Estimates from a network trained on simulations for possibly hypothetical materials.

F-43m ZnSe(100) on P63/mmc MoTe2(0001) | ML-r²SCAN+rVV10 with HSE06 band edges | valence-band offset (ZnSe minus MoTe2) 0.06 eV
YN(100) [Fm-3m]/SrZnO2(101) [Pnma] heterojunction | ML-r²SCAN+rVV10 with HSE06 band edges | valence-band offset (YN minus SrZnO2) 2.13 eV
P3121 GeO2(10-10) on P-421m BaSe3(100) | ML-r²SCAN+rVV10 with HSE06 band edges | valence-band offset (GeO2 minus BaSe3) -3.19 eV
Fm-3m PbSe(100) on Fm-3m Rb2Te(110) | ML-r²SCAN+rVV10 with HSE06 band edges | valence-band offset (PbSe minus Rb2Te) 0.84 eV
SrBi2O4(100) [C2/m]/K2PtCl4(001) [P4/mmm] heterojunction, fit 2 | ML-r²SCAN+rVV10 with HSE06 band edges | valence-band offset (SrBi2O4 minus K2PtCl4) -0.11 eV
LaScO3(100) [Pnma]/CdS(100) [F-43m] heterojunction | ML-r²SCAN+rVV10 with HSE06 band edges | valence-band offset (LaScO3 minus CdS) -1.32 eV
Zr2N2S(0001) [P63/mmc]/InP(110) [F-43m] heterojunction | ML-r²SCAN+rVV10 with HSE06 band edges | valence-band offset (Zr2N2S minus InP) -0.43 eV
BaPdS2(110) [Cmcm]/CsO(010) [Immm] heterojunction | ML-r²SCAN+rVV10 with HSE06 band edges | valence-band offset (BaPdS2 minus CsO) -0.13 eV
Bi2OS2(001) [P4/nmm]/PbTiO3(100) [P4mm] heterojunction | ML-r²SCAN+rVV10 with HSE06 band edges | valence-band offset (Bi2OS2 minus PbTiO3) 0.71 eV
HfO2(100) [P42/nmc]/InGaO3(11-20) [P63/mmc] heterojunction | ML-r²SCAN+rVV10 with HSE06 band edges | valence-band offset (HfO2 minus InGaO3) -0.05 eV
RbTbSe2(10-14) [R-3m]/AlN(10-10) [P63mc] heterojunction | ML-r²SCAN+rVV10 with HSE06 band edges (remark: 4f levels left out) | valence-band offset (RbTbSe2 minus AlN) 1.18 eV
InGaSb2(100) [P-4m2] [zincblende (110)]/ZnSnSb2(101) [I-42d] heterojunction | ML-r²SCAN+rVV10 with HSE06 band edges | valence-band offset (InGaSb2 minus ZnSnSb2) -0.14 eV
P63/mmc WS2(0001) on Cmcm Al2TiO5(010) | ML-r²SCAN+rVV10 with HSE06 band edges | valence-band offset (WS2 minus Al2TiO5) 3.60 eV
P63mc CdS(0001)A on I41/a CaMoO4(112) | ML-r²SCAN+rVV10 with HSE06 band edges | valence-band offset (CdS minus CaMoO4) 2.33 eV
BeF2(10-10) [P3121]/PbS(100) [Fm-3m] heterojunction | ML-r²SCAN+rVV10 with HSE06 band edges | valence-band offset (BeF2 minus PbS) -6.54 eV
Cmce LaOS(110) on Fd-3m Si(100) | ML-r²SCAN+rVV10 with HSE06 band edges | valence-band offset (LaOS minus Si) -0.20 eV
CdSe(110) [F-43m]/CuGaSe2(110) [I-42d] heterojunction | ML-r²SCAN+rVV10 with HSE06 band edges | valence-band offset (CdSe minus CuGaSe2) -0.69 eV
LaVO4(010) [P21/c]/BiSe2(100) [C2/m] heterojunction | ML-r²SCAN+rVV10 with HSE06 band edges | valence-band offset (LaVO4 minus BiSe2) -3.05 eV
GaP(110) [F-43m]/TiO2(110) [P42/mnm] heterojunction, fit 2 | ML-r²SCAN+rVV10 with HSE06 band edges | valence-band offset (GaP minus TiO2) 2.24 eV
CdSe(100) [F-43m]/BaSiF6(11-20) [R-3m] heterojunction | ML-r²SCAN+rVV10 with HSE06 band edges | valence-band offset (CdSe minus BaSiF6) 4.93 eV
CaF2(110) [Fm-3m]/GeSb2Te4(0001) [R-3m] heterojunction | ML-r²SCAN+rVV10 with HSE06 band edges | valence-band offset (CaF2 minus GeSb2Te4) -4.35 eV
SiS2(100) [Ibam]/TiS3(001) [P21/m] heterojunction | ML-r²SCAN+rVV10 with HSE06 band edges | valence-band offset (SiS2 minus TiS3) -1.02 eV
SrWO4(001) [I41/a]/SrO(100) [Fm-3m] heterojunction, fit 2 | ML-r²SCAN+rVV10 with HSE06 band edges | valence-band offset (SrWO4 minus SrO) -2.19 eV
LiI(100) [Fm-3m]/ZrO2(100) [P42/nmc] heterojunction, fit 2 | ML-r²SCAN+rVV10 with HSE06 band edges | valence-band offset (LiI minus ZrO2) 2.08 eV